Properties predicted by machine learning for real and hypothetical materials (not calculations)

We ran ML-r2SCAN with HSE06 band edges on Sn-site C (C_Sn) in orthorhombic dicalcium stannide (at the chemical potential limit most favorable to the defect) (remark: further charges may be stable) and found that its E_form at the VBM (q = +1) is 2.42 eV.
When SrLiBiS3 (P21/m) is calculated with ML-r2SCAN and r2SCAN+rVV10, the electronic polarizability αe is 21.8 Å³ per formula unit.
When orthorhombic La2 Pd1 Rh1 Sn4 (Amm2, no. 38) is calculated with ML-r2SCAN, the volume-normalized absorption cross section of a small nanosphere in water (700–1350 nm) is 7.58 μm²/μm³.
When MgNi2Sn2SbPt5 (Cm) is calculated with ML-r2SCAN, the ε2^inter(1.5 eV) is 25.6.
We ran ML-r2SCAN+rVV10 shifted to the HSE06 gap on triclinic Ge2 H8 N4 O4 Se1 (P1̄, no. 2) and found that its Δn (long-wavelength limit) is 0.087.
We ran ML-r2SCAN on tetragonal Ge2 Hf2 Rh1 (P4/mbm, no. 127) and found that its imaginary permittivity ε″ at 633 nm is 19.2.
When trigonal Al1 Hf3 Mg2 Mo1 Pd3 (P3̄m1, no. 164) is calculated with ML-r2SCAN, the plasmonic figure of merit −ε′/ε″ at 633 nm is 0.04.
We ran ML-r2SCAN on Cu₃₁Zr₂₅Ta₂₀P₂₄ metallic glass (at.%) (remark: a learned potential made the glass) and found that its average bond length d_avg is 2.802 Å.
We ran ML-r2SCAN+rVV10 with HSE06 band edges on the NaMgAs (001)/CaZn₂P₂ (101̄1) interface and found that its ΔEc (NaMgAs relative to CaZn₂P₂) is -0.27 eV.
When triclinic In3 Sn2 Zn4 (P1̄, no. 2) is calculated with ML-r2SCAN, the cohesive energy including spin-orbit coupling is 1.98 eV per atom.
When Br on Te's site in YCuTe2 (P3m1) (in the growth that favours it most) is calculated with ML-r2SCAN+rVV10 with HSE06 band edges (remark: further charges may be stable), the E_form at the VBM (q = 0) is 1.52 eV.
We ran ML-r2SCAN on CuSc6C3S2 (C2/m) and found that its elastic constant C33 is 204 GPa.